Surrogate-model predictions

Compound	Symmetry	Case	Functional	Remark	Result
monoclinic HfO2	-	B_Hf-Mn_i complex	estimated HSE06	shallow levels aren't counted	position of the 0/-1 level above the VBM 3.98 eV
monoclinic ZrO2	-	extra, interstitial H atom next to a Ni_i interstitial	estimated HSE06	-	binding energy (positive if they attract) (Fermi level at the conduction band's bottom) 0.19 eV
diamond cubic Si	Fd-3m	one K atom in an interstitial position paired with the Cl_i defect at nearest-neighbour distance	surrogate HSE06	-	binding energy for Cl_i(0) + K_i(+1) → Cl_i–K_i(+1) 0.34 eV
α-quartz SiO2	-	nearest-neighbor pair of a S_O substitution and phosphorus at a silicon site	ML-estimated HSE06	-	binding energy in the neutral charge state 0.74 eV
SiC	-	mobile interstitial Bi, q = 0, 4H	ML-estimated HSE06	-	migration enthalpy 1.93 eV
HfZrO4	Pc	complex of a vacancy left by a missing Zr atom and Mg occupying one Hf site at nearest-neighbour separation, an ordered alloy	ML-estimated HSE06	-	neutral binding energy 1.54 eV
wurtzite BeO	-	first-neighbour pair formed by a single Ge atom replacing Be and Hf at a site normally held by Be	estimated HSE06	-	binding energy (positive if they attract) (between neutral defects) 1.56 eV
β-Ga2O3	-	complex of substitutional Ti on the Ga sublattice and a Co_i interstitial	estimated HSE06	-	pair binding energy for a Fermi level at the conduction band's bottom 0 eV
cubic AlAs	-	interstitial Cl next to interstitial Co	surrogate HSE06	shallow levels aren't counted	+2/0 ionization level above the VBM 0.82 eV
antiferrodistortive SrTiO3	-	substitutional Y on the Sr sublattice beside substitutional Ga on the Sr sublattice	ML-HSE06	-	complex binding energy with E_F at the conduction band's bottom -0.06 eV
ZnO	P63mc	Y interstitial [+3], wurtzite	ML-estimated r2SCAN	-	activation energy for migration 1.03 eV
bulk hexagonal BN	-	one Be atom in place of a host B atom directly beside substitutional Si on the N site	ML-estimated HSE06	shallow levels aren't counted	+4/+3 level relative to the VBM 0.44 eV
wurtzite AlN	-	complex of boron replacing an aluminum atom and an extra, interstitial iron atom	surrogate HSE06	-	energy lowering upon pairing, B_Al(0) + Fe_i(0) → B_Al–Fe_i(0) 0.8 eV
bixbyite In2O3	Ia-3	nearest-neighbor pair of Mg substituting for In and substitutional Be on the In sublattice	ML-predicted HSE06	-	fixed-charge binding energy (q = +2) 0.83 eV
rutile GeO2	-	Fe(i), q = +3	ML-r2SCAN	-	diffusion barrier 0.89 eV
litharge-type SnO	-	S_O substitutional defect immediately neighbouring the In-on-Sn substitution	ML-predicted HSE06	-	E_B (neutral) 0.25 eV
HfSiO4	I41/amd	interstitially diffusing Nb carrying total charge +2, zircon-type	ML-HSE06	-	long-range migration barrier 0.56 eV
zinc-blende BAs	-	vacant B site immediately neighbouring one Ti atom in place of a host B atom	ML-estimated HSE06	shallow levels aren't counted	transition level above valence band (-1/-2) 1.12 eV
MgO	Fm-3m	Te migration by the interstitial mechanism, rock-salt, charge +2	surrogate r2SCAN	-	migration energy 1.22 eV
wurtzite GaN	-	gallium replacing a nitrogen atom paired with an oxygen interstitial	surrogate HSE06	-	binding energy (positive if they attract) (Fermi level at the valence band's top) 1.8 eV
α-Al2O3	-	La at a site normally held by Al and Ni at a site normally held by Al on neighbouring sites	ML-predicted HSE06	-	fixed-charge binding energy (q = +2) 0.51 eV
β-Si3N4	-	complex of In at a Si site and Sn on the Si site	estimated HSE06	-	stabilization energy of the pair in In_Si(+1) + Sn_Si(0) → In_Si–Sn_Si(+1) 0.01 eV
rutile TiO2	P42/mnm	Ca on the Ti sublattice with interstitial Ti as its nearest neighbour	estimated HSE06	-	binding energy of the 0 complex 0.51 eV
zinc-blende GaAs	F-43m	Al on Ga's site next to Se on As's site	estimated HSE06	-	binding energy (attraction positive) for Al_Ga(0) + Se_As(+1) → Al_Ga–Se_As(+1) 0.03 eV